Surrogate-model predictions

formula & functional & remark & result \\
\hline
ThSe(100) grown on Cu2SnTe3(010) & ML-predicted r2SCAN+rVV10 & - & separation work 1 J/m^2 \\
Cmce Ga(111) on P63/mmc Lu(0001) & ML-predicted r2SCAN+rVV10 & - & separation work 2.93 J/m^2 \\
Ba2BiSbO6(01-12) grown on Cu3TaTe4(100) & ML-predicted r2SCAN+rVV10 & - & separation work 0.8 J/m^2 \\
Pd3S(001) grown on Ru(0001) & ML-predicted r2SCAN+rVV10 & - & separation work 3.2 J/m^2 \\
P4/mmm FePt(001) on P6422 TaSi2(0001) & ML-predicted r2SCAN+rVV10 & - & separation work 4.95 J/m^2 \\
Fd-3m TiW(110) [bcc (110)] on P-4m2 Si3Ge(112) [diamond structure (110)] & ML-predicted r2SCAN+rVV10 & this method failed a lab check: work of separation & separation work 3.66 J/m^2 \\
CoGa(110) grown on SrMg2As2(0001) & ML-predicted r2SCAN+rVV10 & this method failed a lab check: work of separation & separation work 1.21 J/m^2 \\
FePt(100) grown on Si3Ge(112) [diamond structure (110)] & ML-predicted r2SCAN+rVV10 & this method failed a lab check: work of separation & separation work 3.59 J/m^2 \\
TiSi2(001) [Cmcm] grown on rhombohedral Al2O3(01-12) & ML-predicted r2SCAN+rVV10 & this method failed a lab check: work of separation & separation work 1.19 J/m^2 \\
C2/m CuAl(001) on I-42d AgGaS2(101) & ML-predicted r2SCAN+rVV10 & this method failed a lab check: work of separation & separation work 1.5 J/m^2 \\
W2B(211) grown on HgPo(110) & ML-predicted r2SCAN+rVV10 & - & separation work 2.33 J/m^2 \\
Y2C(10-14) grown on ErNiSb(110) & ML-predicted r2SCAN+rVV10 & this method failed a lab check: work of separation & separation work 1.94 J/m^2 \\
V3S(110) grown on MnF2(110) & ML-predicted r2SCAN+rVV10 & this method failed a lab check: work of separation & separation work 1.47 J/m^2 \\
IrGe(101) grown on SrMg(110) & ML-predicted r2SCAN+rVV10 & - & separation work 2.46 J/m^2 \\
Pbam Ru5Si3(010) on Fm-3m BaO(100) & ML-predicted r2SCAN+rVV10 & this method failed a lab check: work of separation & separation work 1.57 J/m^2 \\
CeO2(111)–Cr(110) interface & ML-predicted r2SCAN+rVV10 & this method failed a lab check: a work of adhesion's change between two substrates & ideal work of separation (W_sep) 2.81 J/m^2 \\
Ta2B(001) grown on ScPt(110) & ML-predicted r2SCAN+rVV10 & - & separation work 3.58 J/m^2 \\
Im-3m Li(100) on Fm-3m KI(100) & ML-predicted r2SCAN+rVV10 & this method failed a lab check: work of separation & separation work 0.25 J/m^2 \\
Sn(100) grown on Cu2ZnGeS4(110) & ML-predicted r2SCAN+rVV10 & this method failed a lab check: work of separation & separation work 0.63 J/m^2 \\
Pm-3n Mo3Ga(100) on P21/c NdS2(100) & ML-predicted r2SCAN+rVV10 & this method failed a lab check: work of separation & separation work 1.96 J/m^2 \\
Fdd2 Sr3As4(010) on Immm LiC(101) & ML-predicted r2SCAN+rVV10 & - & separation work 0.5 J/m^2 \\
Ir(111) on B-ended AlB2(0001) (aluminium diboride structure) & ML-predicted r2SCAN+rVV10 & this method has passed no lab check, and failed one on pairs that react & ideal work of separation (W_sep) 3.72 J/m^2 \\
Pm-3m YAg(100) on I41/a SrWO4(001) & ML-predicted r2SCAN+rVV10 & this method failed a lab check: work of separation & separation work 1.51 J/m^2 \\
MoC(10-10) grown on Nb2Se9(001) & ML-predicted r2SCAN+rVV10 & this method failed a lab check: work of separation & separation work 0.99 J/m^2 \\